Machine-learning estimates, not calculations

{"compound": "Li(110)/WO3(010) (monoclinic tungsten trioxide structure) stack", "method": "ML-predicted r2SCAN+rVV10", "remark": "this method failed a lab check: a work of adhesion's change between two substrates", "reversible work per unit area to separate the interface into two free surfaces [J/m^2]": 2.7}
{"compound": "Pb(111) on InTaO4(−111) (wolframite structure)", "method": "ML-predicted r2SCAN+rVV10", "remark": "this method failed a lab check: a work of adhesion's change between two substrates", "reversible work per unit area to separate the interface into two free surfaces [J/m^2]": 0.6}